Q: What does ML-DFT-r2SCAN give for amorphous Si58Al42 oxynitride with 37% N (remark: a learned potential made the glass)?
A: The static dielectric constant ε0 is 7.42.

Task: estimate the ML-DFT-r2SCAN result for amorphous Si56Ta38Y6 oxynitride with 30% N (remark: a learned potential made the glass).
Answer: static dielectric constant ε0 10.9

Task: estimate the ML-DFT-r2SCAN result for amorphous Y72Sr28 oxide (remark: a learned potential made the glass).
Answer: static dielectric constant ε0 16.4

Task: estimate the ML-DFT-r2SCAN result for amorphous 63Bi2O3-37Ta2O5 (mol%) (remark: a learned potential made the glass).
Answer: static dielectric constant ε0 26.8

Task: estimate the ML-DFT-r2SCAN result for amorphous H43Hf16C20N21 at 1.844 g/cm³ (remark: a learned potential made the glass).
Answer: static dielectric constant ε0 10.0

Task: estimate the ML-DFT-r2SCAN result for amorphous Si0.91Ca0.09O0.229N1.12 (remark: a learned potential made the glass).
Answer: static dielectric constant ε0 8.8

Q: What does ML-DFT-r2SCAN give for amorphous 48.4SiO2-24.2Ta2O5-27.3HfO2 (mol%) (remark: a learned potential made the glass)?
A: The static dielectric constant ε0 is 10.2.

Task: estimate the ML-DFT-r2SCAN result for amorphous 86.4P2O5-7.8Y2O3-5.8WO3 (mol%) (remark: a learned potential made the glass).
Answer: static dielectric constant ε0 5.74

Task: estimate the ML-DFT-r2SCAN result for amorphous SiHfOxNy (Si:Hf = 84:16, O:N = 87:13) (remark: a learned potential made the glass).
Answer: static dielectric constant ε0 5.74

Q: What does ML-DFT-r2SCAN give for amorphous 56.2In2O3-29.7TiO2-14.1ZnO (mol%) (remark: a learned potential made the glass)?
A: The static dielectric constant ε0 is 18.4.

Q: What does ML-DFT-r2SCAN give for amorphous Hf0.57Al0.16Y0.16La0.11O0.714N0.714 (remark: a learned potential made the glass)?
A: The static dielectric constant ε0 is 21.8.

Task: estimate the ML-DFT-r2SCAN result for amorphous H39Hf50Si6O5 (mass density 1.895 g cm⁻³) (remark: a learned potential made the glass).
Answer: static dielectric constant ε0 15.4

Task: estimate the ML-DFT-r2SCAN result for amorphous Ga44As14Ge3Se39 (remark: a learned potential made the glass).
Answer: static dielectric constant ε0 13.8

Q: What does ML-DFT-r2SCAN give for amorphous 69Al2O3-31Nb2O5 (mol%) (remark: a learned potential made the glass)?
A: The static dielectric constant ε0 is 12.8.

Task: estimate the ML-DFT-r2SCAN result for amorphous 48SnO2-37WO3-15ZnO (mol%) (remark: a learned potential made the glass).
Answer: static dielectric constant ε0 13.0

Q: What does ML-DFT-r2SCAN give for amorphous Ge61As11Te22S6 (remark: a learned potential made the glass)?
A: The static dielectric constant ε0 is 25.8.

Q: What does ML-DFT-r2SCAN give for amorphous Ga55Al37Ta8 oxynitride with 42% N (remark: a learned potential made the glass)?
A: The static dielectric constant ε0 is 12.3.

Q: What does ML-DFT-r2SCAN give for amorphous 81ZrO2-19GeO2 (mol%) (remark: a learned potential made the glass)?
A: The static dielectric constant ε0 is 20.1.

Q: What does ML-DFT-r2SCAN give for amorphous HfO0.598N0.935 (remark: a learned potential made the glass)?
A: The static dielectric constant ε0 is 25.9.

Task: estimate the ML-DFT-r2SCAN result for amorphous 34.2Al2O3-34.2MgO-28.8SiO2-2.7B2O3 (mol%) (remark: a learned potential made the glass).
Answer: static dielectric constant ε0 7.50

Q: What does ML-DFT-r2SCAN give for amorphous Si92Mo8 oxynitride with 72% N (remark: a learned potential made the glass)?
A: The static dielectric constant ε0 is 8.4.

Task: estimate the ML-DFT-r2SCAN result for amorphous W0.68Al0.26La0.06O1.71N0.54 (remark: a learned potential made the glass).
Answer: static dielectric constant ε0 12.6

Q: What does ML-DFT-r2SCAN give for amorphous Ge15Se56Te29 (remark: a learned potential made the glass)?
A: The static dielectric constant ε0 is 14.4.

Task: estimate the ML-DFT-r2SCAN result for amorphous 74ZnO-12WO3-11ZrO2-3SiO2 (mol%) (remark: a learned potential made the glass).
Answer: static dielectric constant ε0 15.1

Task: estimate the ML-DFT-r2SCAN result for amorphous 59.1TiO2-27.3HfO2-13.6Al2O3 (mol%) (remark: a learned potential made the glass).
Answer: static dielectric constant ε0 20.7

Q: What does ML-DFT-r2SCAN give for amorphous 58SiO2-28ZrO2-14TeO2 (mol%) (remark: a learned potential made the glass)?
A: The static dielectric constant ε0 is 8.1.

Task: estimate the ML-DFT-r2SCAN result for amorphous As43Mg36W13Zn8 oxide (remark: a learned potential made the glass).
Answer: static dielectric constant ε0 9.6

Q: What does ML-DFT-r2SCAN give for amorphous 44.4Ga2O3-26.5Al2O3-29.1WO3 (mol%) (remark: a learned potential made the glass)?
A: The static dielectric constant ε0 is 9.8.

Q: What does ML-DFT-r2SCAN give for amorphous 76.5BaO-23.5Ta2O5 (mol%) (remark: a learned potential made the glass)?
A: The static dielectric constant ε0 is 14.2.

Q: What does ML-DFT-r2SCAN give for amorphous Ta43Al26Ti20Nb11 oxide (remark: a learned potential made the glass)?
A: The static dielectric constant ε0 is 16.9.

Q: What does ML-DFT-r2SCAN give for amorphous Si86P7La7 oxide (remark: a learned potential made the glass)?
A: The static dielectric constant ε0 is 4.77.

Task: estimate the ML-DFT-r2SCAN result for amorphous 81.2TiO2-14.6SiO2-4.2Ga2O3 (mol%) (remark: a learned potential made the glass).
Answer: static dielectric constant ε0 21.8